Formula	Space group	Case	Functional	Remark	Result
zinc-blende beryllium telluride	-	As(Te)	an ML model of the study of a defect (r²SCAN, against HSE06's band edges)	further charges may be stable	ΔH_f of the defect at E_F = E_VBM + E_g/2 in its most favorable growth limit -0.06 eV
La2MnGa10Co3	P4/mmm	-	ML-DFT-r2SCAN	-	estimated energy band gap 0.00 eV
non-crystalline P-Ge-As (24 at.% Ge and 16 at.% As, balance P)	-	-	ML-r²SCAN+rVV10	a learned potential made the glass	formation energy 0.03 eV per atom
orthorhombic Na2MgS2	No. 36	-	ML-r²SCAN+rVV10	-	formation energy from the elements -1.45 eV per atom
Au2Bi/β-Ga2O3(100) interface	-	-	ML-r²SCAN with HSE06 band edges	this method failed a lab check	Schottky barrier Φ_n 0.55 eV
monolayer WS2 on RhTe2	-	-	ML-r²SCAN+rVV10	-	unrelaxed work of separation W_sep 0.30 J m⁻²
non-crystalline gallium yttrium germanium oxide (Y/(Ga+Y+Ge) = 0.13, Ge/(Ga+Y+Ge) = 0.12)	-	-	ML-r²SCAN+rVV10	a learned potential made the glass	ρ 5.13 g/cm³
AlSb/In0.125Ga0.875As0.625Sb0.375 on InAs(110)	-	-	ML-HSE06+SOC	this method failed a lab check	valence band lineup (AlSb measured from In0.125Ga0.875As0.625Sb0.375) -0.19 eV